Estimated by a model fitted to DFT

[ML-estimated r²SCAN+rVV10] P4̄2₁c Pd₄S(110) on a Fm3̄m Rh(110) substrate: ideal work of separation (W_sep) = 4.24 J m⁻²
[ML-estimated r²SCAN+rVV10] Pd(001) on SiC(11−20) (4H structure) (remark: this method failed its lab check): separation work = 3.55 J m⁻²
[ML-estimated r²SCAN+rVV10] I4/mcm Ta₂Si(101) on a Fm3̄m Ni(100) substrate: ideal work of separation (W_sep) = 4.66 J m⁻²
[ML-estimated r²SCAN+rVV10] Fd3̄m Ti₂C(110) on a Fm3̄m MgO(100) substrate (remark: this method failed a lab check: work of separation): ideal work of separation (W_sep) = 1.46 J m⁻²
[ML-estimated r²SCAN+rVV10] P63/mmc Mg(0001) on R-3m Y2C(10-14): ideal work of separation (W_sep) = 1.28 J m⁻²
[ML-estimated r²SCAN+rVV10] Ccce AuSn₄(110) on a F4̄3m YPtSb(100) substrate (remark: this method failed a lab check: work of separation): ideal work of separation (W_sep) = 1.66 J m⁻²
[ML-estimated r²SCAN+rVV10] Fd3̄m LuIr₂(100) on a F4̄3m ZnS(110) substrate (remark: this method failed a lab check: work of separation): ideal work of separation (W_sep) = 1.75 J m⁻²
[ML-estimated r²SCAN+rVV10] P6/mmm YB₂(112̄0) on a Pna2₁ ZnGeN₂(010) substrate (remark: this method failed a lab check: work of separation): ideal work of separation (W_sep) = 2.37 J m⁻²